# Predictions of a model fitted to DFT for materials that may not exist (not simulated directly)

Ge/Si0.28125Ge0.71875 on GaAs(001) / ML-HSE06 with spin–orbit coupling (remark: this method failed a lab check) / conduction-band offset (Si0.28125Ge0.71875 minus Ge): -0.05 eV
In0.625Ga0.375As0.875P0.125/AlAs0.5625P0.4375 heterojunction on a (001) GaAs substrate / ML-HSE06 with spin–orbit coupling (remark: this method failed a lab check) / conduction-band offset (AlAs0.5625P0.4375 minus In0.625Ga0.375As0.875P0.125): 0.33 eV
Al0.625Ga0.375Sb/In0.0625Al0.9375Sb heterojunction on a (001) GaSb substrate / ML-HSE06 with spin–orbit coupling (remark: this method failed a lab check) / conduction-band offset (In0.0625Al0.9375Sb minus Al0.625Ga0.375Sb): -0.01 eV
In0.125Al0.75Ga0.125As/AlAs0.8125P0.1875 on ZnSe(110) / ML-HSE06 with spin–orbit coupling (remark: this method failed a lab check) / conduction-band offset (AlAs0.8125P0.1875 minus In0.125Al0.75Ga0.125As): -0.14 eV
Zn0.1875Cd0.8125Te/Cd0.875Mg0.125Te heterojunction on a (001) CdTe substrate / ML-HSE06 with spin–orbit coupling (remark: this method failed a lab check) / conduction-band offset (Cd0.875Mg0.125Te minus Zn0.1875Cd0.8125Te): 0.06 eV
AlAs0.375Sb0.625/Al0.8125Ga0.1875Sb heterojunction on a (001) GaSb substrate / ML-HSE06 with spin–orbit coupling (remark: this method failed a lab check) / conduction-band offset (Al0.8125Ga0.1875Sb minus AlAs0.375Sb0.625): 0.28 eV
CdSe/MgSe0.625Te0.375 heterojunction on a (110) GaAs0.5P0.5 substrate / ML-HSE06 with spin–orbit coupling (remark: this method failed a lab check) / conduction-band offset (MgSe0.625Te0.375 minus CdSe): 0.93 eV
Al0.375Ga0.625As0.875Sb0.125/Ge heterojunction on a (110) GaAs substrate / ML-HSE06 with spin–orbit coupling (remark: this method failed a lab check) / conduction-band offset (Ge minus Al0.375Ga0.625As0.875Sb0.125): -0.24 eV
GaAs0.0625Sb0.9375/InP0.5625Sb0.4375 heterojunction on a (001) GaSb substrate / ML-HSE06 with spin–orbit coupling (remark: this method failed a lab check) / conduction-band offset (InP0.5625Sb0.4375 minus GaAs0.0625Sb0.9375): -0.32 eV
In0.3125Al0.6875P0.5Sb0.5/Al0.75Ga0.25As0.4375Sb0.5625 heterojunction on a (001) In0.9375Al0.0625As substrate / ML-HSE06 with spin–orbit coupling (remark: this method failed a lab check) / conduction-band offset (Al0.75Ga0.25As0.4375Sb0.5625 minus In0.3125Al0.6875P0.5Sb0.5): 0.15 eV
In0.1875Ga0.8125P0.5Sb0.5/AlAs0.25P0.75 heterojunction on a (001) In0.0625Ga0.9375P substrate / ML-HSE06 with spin–orbit coupling (remark: this method failed a lab check) / conduction-band offset (AlAs0.25P0.75 minus In0.1875Ga0.8125P0.5Sb0.5): -0.24 eV
In0.125Ga0.875As/MgSe0.8125Te0.1875 heterojunction on a (110) Ge substrate / ML-HSE06 with spin–orbit coupling (remark: this method failed a lab check) / conduction-band offset (MgSe0.8125Te0.1875 minus In0.125Ga0.875As): 0.39 eV